Estimates, from a fitted model

# ML-estimated thermal conductivity κ [W/mK]; ML-estimated bulk modulus B [gigapascals]; ML-estimated temperature of fusion [K]; ML-estimated enthalpy of formation [eV/atom]; ML-estimated Vickers hardness H_V [GPa]
Zr2Sc2O7, 2.49 180 2439 -3.79 13.3
As2Te2.85Se0.15, 0.93 34.1 657 -0.06 1.20
I4/mcm SrLa2FeTe5, 0.65 44.2 1487 -1.44 1.80
Mn3As1.9Sb0.1, 2.74 67 1277 -0.32 3.14
CsAlTe2, 1.03 13.0 1067 -1.01 0.89
AgB4FS6, 2.19 28.1 919 -0.65 3.50
CaH4SeO6, 1.37 40.0 712 -1.48 1.59
F-43m Ta4AlS8, 2.81 114 1837 -1.22 7.0
Cd2Ge0.09Si0.91, 3.73 64 824 0.02 3.03
TmOF, 5.4 144 2378 -4.23 5.9
TlYS3, 1.34 42.1 1221 -1.31 1.62
BiAu4Br15, 0.418 12.7 447 -0.29 0.71
Br3Se4, 0.78 10.4 389 -0.17 0.52
RbAg9Te5, 0.204 42.6 1090 -0.24 0.57
Sr3NdFeO6, 2.25 121 2048 -2.97 6.5
InGeS3, 1.89 38.6 1079 -0.61 2.20
Sr0.08Ba3.92As2.6, 0.75 33.7 1559 -1.24 1.71
Yb2Te3, 1.16 48.1 1602 -1.46 1.69
Rb3SiTe3, 0.64 13.8 922 -0.99 0.90
Si3NiAs4, 7.3 88 1126 -0.18 6.5
Sn0.31Ge0.69SbS, 1.09 30.4 832 -0.27 1.74
BiInS3, 0.82 43.7 1108 -0.52 1.48
Zn0.98Mg0.02Se, 9.6 63 1713 -0.87 1.39
Im-3 Na(FeP3)4, 8.8 143 1403 -0.43 10.6